Machine-learning estimates, not calculations

LuPd(110) [Pm-3m] grown on Nb<sub>2</sub>AlC(10-10) [P6<sub>3</sub>/mmc] / ML-r2SCAN+rVV10 / work of separation: 2 J/m²
rhodium(110) [Fm-3m] grown on Nb<sub>6</sub>C<sub>5</sub>(11-1) [C2/m] / ML-r2SCAN+rVV10 / work of separation: 4.4 J/m²
trimolybdenum silicide (111) [Pm-3n] grown on CaZn<sub>2</sub>As<sub>2</sub>(0001) [P-3m1] / ML-r2SCAN+rVV10 (remark: this method failed a lab check: work of separation) / work of separation: 2.9 J/m²
P4/mmm FePt(101) on Fm-3m SrSe(100) / ML-r2SCAN+rVV10 (remark: this method failed a lab check: work of separation) / work of separation: 1 J/m²
I4/mmm TiAl3(101) on P-62m Pd2Si(11-21) / ML-r2SCAN+rVV10 / work of separation: 3.6 J/m²
scandium monogermanide (001) [Cmcm] grown on lanthanum aluminate (11-20) [R-3c] / ML-r2SCAN+rVV10 (remark: this method failed a lab check: work of separation) / work of separation: 1.7 J/m²
interface between AgMg(110) and lanthanum scandate (001) / ML-r2SCAN+rVV10 (remark: this method failed a lab check: a work of adhesion's change between two substrates) / work of separation: 1.3 J/m²
cadmium(10-10) [P6<sub>3</sub>/mmc] grown on zirconium carbide (100) [Fm-3m] / ML-r2SCAN+rVV10 / work of separation: 1.6 J/m²
Pm-3m YZn(100) on Pa-3 FeS2(100) / ML-r2SCAN+rVV10 (remark: this method failed a lab check: work of separation) / work of separation: 3 J/m²
chrome carbide (001) [Pnma] grown on tantalum nitride (10-11) [P-62m] / ML-r2SCAN+rVV10 / work of separation: 4.1 J/m²
Pd<sub>13</sub>Te<sub>3</sub>(111) [Fd-3m] grown on tungsten(110) [Im-3m] / ML-r2SCAN+rVV10 / work of separation: 4.4 J/m²
rhodium(110) [Fm-3m] grown on Ir<sub>2</sub>Si(010) [Pnma] / ML-r2SCAN+rVV10 / work of separation: 4.6 J/m²